Machine-learning estimates, not calculations

Formula & Space group & Case & Method & Remark & Result \\
\hline
bixbyite In2O3 & - & N atom at an interstitial site beside Ag replacing an In atom & ML-predicted HSE06 & - & association energy for Ag_In(-1) + N_i(+2) → Ag_In–N_i(+1) 2.54 eV \\
quartz (SiO2) & P3221 & B_Si-Y_Si pair & ML-HSE06 & - & binding energy (positive if they attract) (between neutral defects) 1.8 eV \\
monoclinic HfO2 & - & carbon atom occupying an oxygen site next to an iron interstitial & ML-HSE06 & - & binding energy of the 0 complex 2.07 eV \\
4H-SiC & - & V_C defect directly beside an interstitial F atom & ML-estimated HSE06 & - & complex binding energy, v_C(+2) + F_i(-1) → v_C–F_i(+1) 2.82 eV \\
hafnon (HfSiO4) & - & substitutional Al on the Si site next to the Na interstitial & ML-HSE06 & - & binding energy (Fermi level at the conduction band's bottom) -0.31 eV \\
wurtzite BeO & P63mc & P occupying one O site adjacent to a vacancy left by a missing Be atom & ML-predicted HSE06 & shallow levels aren't counted & transition level below conduction band (+3/+2) 8.34 eV \\
zinc-blende InP & - & B at a site normally held by In next to one C atom in place of a host P atom & ML-predicted HSE06 & shallow levels aren't counted & ε(+2/-1) above the valence band maximum 0.04 eV \\
beta-Ga2O3 & C2/m & K occupying one Ga site in the first coordination shell of a single F atom replacing O & estimated HSE06 & shallow levels aren't counted & thermodynamic 0/-1 level above the valence band 1.23 eV \\